Surrogate-model predictions

When W on Ga's site next to a vacancy of Ga in zinc-blende GaAs (F-43m) is calculated with ML-predicted HSE06 hybrid DFT, the pairing energy (neutral defects, isolated defects minus complex) is 2.48 eV.
When As_Ga–Cl_O in monoclinic Ga₂O₃ is calculated with ML-predicted HSE06 hybrid DFT, the pairing energy (neutral defects, isolated defects minus complex) is 0.22 eV.
We ran ML-r2SCAN meta-GGA on vacancy-mediated Ni diffusion on the Al sublattice in θ-Al₂O₃ (-2 charge state) and found that its migration barrier is 2.77 eV.
We ran surrogate HSE06 hybrid DFT on Cl_C–F_C in 3C-SiC (F4̄3m) and found that its pairing energy ((Cl_C–F_C)[3+] from Cl_C[2+] + F_C[+], isolated defects minus complex) is 0.26 eV.
We ran ML-estimated HSE06 hybrid DFT on Br_O–Va_In in bixbyite In₂O₃ (Ia3̄) (remark: shallow levels aren't counted) and found that its E_c − ε(0/2-) is 0.41 eV.
We ran ML-predicted r2SCAN meta-GGA on diffusion of interstitial Ga in zinc-blende AlAs (+3 charge state) and found that its migration barrier is 1.16 eV.
When Ag on Si's site next to As on O's site in alpha-quartz SiO2 (P3221) is calculated with surrogate HSE06 hybrid DFT (remark: shallow levels aren't counted), the ε(-/2-) − E_v is 5.14 eV.
We ran estimated HSE06 hybrid DFT on a vacancy of O next to interstitial C in alpha-SnO (P4/nmm) and found that its pairing energy (neutral defects, isolated defects minus complex) is 1.43 eV.